{"compound": "Hg6Cs2Te7", "space_group": "No. 102", "method": "ML-r2SCAN+rVV10", "electron effective mass m* [m_e]": 0.11}
{"compound": "In4ZnAs4Te", "space_group": "No. 82", "method": "ML-r2SCAN+rVV10", "electron effective mass m* [m_e]": 0.05}
{"compound": "Ta2Rh2InSb", "space_group": "I-42m", "system": "carriers: electrons", "method": "ML-HSE06 with spin-orbit coupling where it matters, over all directions", "electron effective mass m* [m_e]": 0.4}
{"compound": "C12H9ClN2O4", "space_group": "P21/c", "method": "ML-r2SCAN+rVV10", "electron effective mass m* [m_e]": 7}
{"compound": "AcAgO2", "space_group": "No. 166", "method": "ML-r²SCAN", "electron effective mass m* [m_e]": 0.6}
{"compound": "Mn3Ge2Se6", "space_group": "P-31c", "method": "ML-r2SCAN+rVV10", "electron effective mass m* [m_e]": 0.6}
{"compound": "Y2Se2S", "space_group": "No. 160", "method": "ML-r2SCAN+rVV10", "electron effective mass m* [m_e]": 0.6}
{"compound": "Y2Bi4S9", "space_group": "P-3c1", "method": "ML-r2SCAN+rVV10", "electron effective mass m* [m_e]": 0.7}
{"compound": "barium ytterbium niobate (Ba2YbNbO6)", "space_group": "No. 2", "method": "ML-r²SCAN", "electron effective mass m* [m_e]": 14}
{"compound": "NbTl2KO4", "space_group": "No. 14", "method": "ML-r2SCAN+rVV10", "electron effective mass m* [m_e]": 0.8}
{"compound": "MgSiSbP", "space_group": "I212121", "method": "ML-r2SCAN, without spin-orbit coupling, over all directions", "electron effective mass m* [m_e]": 0.3}
{"compound": "Mg2K2AsN", "space_group": "No. 99", "method": "ML-r2SCAN+rVV10", "electron effective mass m* [m_e]": 0.22}
{"compound": "Cr3In2O12", "space_group": "No. 230", "method": "ML-r²SCAN", "electron effective mass m* [m_e]": 5}
{"compound": "LaCaSe2F", "space_group": "No. 129", "method": "ML-r2SCAN+rVV10", "electron effective mass m* [m_e]": 0.4}
{"compound": "CrCaNaH6", "space_group": "No. 216", "method": "ML-r²SCAN", "electron effective mass m* [m_e]": 0.9}
{"compound": "Fe2(SO4)2(OH)2·7H2O", "space_group": "No. 1", "method": "ML-r2SCAN+U", "electron effective mass m* [m_e]": 36}
{"compound": "FeAgH28C19N3", "space_group": "No. 2", "method": "ML-r2SCAN+rVV10", "electron effective mass m* [m_e]": 9}
{"compound": "C13H23BrN", "space_group": "No. 4", "method": "ML-r2SCAN+rVV10", "electron effective mass m* [m_e]": 7}
{"compound": "MgKCsCl4", "space_group": "No. 11", "method": "ML-r2SCAN+rVV10", "electron effective mass m* [m_e]": 0.4}
{"compound": "CaBi2O(BO3)2", "space_group": "Pnma", "method": "ML-r²SCAN", "electron effective mass m* [m_e]": 0.9}
{"compound": "LiTa2O13P3", "space_group": "No. 2", "method": "ML-r2SCAN+U", "electron effective mass m* [m_e]": 4}
{"compound": "BaFr2F4", "space_group": "No. 139", "method": "ML-r²SCAN", "electron effective mass m* [m_e]": 0.4}
{"compound": "TlThLiF8", "space_group": "No. 2", "method": "ML-r²SCAN", "electron effective mass m* [m_e]": 1.2}
{"compound": "GaCaNaSe3", "space_group": "No. 63", "method": "ML-r2SCAN+rVV10", "electron effective mass m* [m_e]": 0.25}
{"compound": "NbRb3H8", "space_group": "No. 8", "method": "ML-r²SCAN", "electron effective mass m* [m_e]": 1.7}
{"compound": "Ca2Ti3Mn6O13", "space_group": "P-3", "method": "ML-r2SCAN+U", "electron effective mass m* [m_e]": 2.5}
{"compound": "HfTe3As4S2", "space_group": "P21/c", "method": "ML-r2SCAN+rVV10", "electron effective mass m* [m_e]": 0.4}
{"compound": "PtBaH4", "space_group": "No. 71", "method": "ML-r²SCAN", "electron effective mass m* [m_e]": 0.5}
{"compound": "Cd7CaO8", "space_group": "No. 8", "method": "ML-r²SCAN", "electron effective mass m* [m_e]": 0.17}
{"compound": "PdNa6Br8", "space_group": "No. 225", "method": "ML-r²SCAN", "electron effective mass m* [m_e]": 2.1}
{"compound": "BiCdCa2P", "space_group": "No. 36", "method": "ML-r2SCAN+rVV10", "electron effective mass m* [m_e]": 0.23}
{"compound": "ordered Hg0.5Zn0.5Se0.5S0.5", "space_group": "No. 160", "method": "ML-r²SCAN", "electron effective mass m* [m_e]": 0.08}